Estimated by a model fitted to DFT

zinc-blende InP, Cu on In's site next to Lu on In's site / ML-predicted HSE06 / binding energy with pair and constituents neutral 0.11 eV